Properties predicted by machine learning for real and hypothetical materials (not simulated directly).

- PrCd(110) on top of V$_3$B$_4$(001): ML-r2SCAN+rVV10 shortest film–substrate distance 2.67 Å
- Im-3m Li(110) on F-43m GaAs(110): ML-r2SCAN+rVV10 shortest film–substrate distance 2.51 Å
- NaBr(100) on top of Nb$_5$Se$_4$(100), coincidence cell 3: ML-r2SCAN+rVV10 shortest film–substrate distance 2.93 Å
- YCuS$_2$(100) on top of GeF$_2$(101): ML-r2SCAN+rVV10 shortest film–substrate distance 2.21 Å